{"compound": "LaMg3Cr", "space_group": "P21/m", "method": "ML-DFT-r2SCAN", "C_abs/V of a small sphere in water (700–1350 nm) [μm²/μm³]": 4.14}
{"compound": "hexagonal H₂₃C₂₀N₇O₆", "space_group": "P6̄c2", "method": "ML-r2SCAN shifted to the HSE06 gap", "Δn(589 nm)": 0.38}